C3H5P9O4 in P21/m, No. 11 was studied in ML-r2SCAN+rVV10, where its mean electron effective mass equals 2.24 m_e.
Ga(SH)S in Pna21 was studied in ML-DFT-r2SCAN, where its mean electron effective mass equals 0.50 m_e.